- TaNb(PO4)3 [R3]: ML-HSE06 estimated band gap Eg 1.37 eV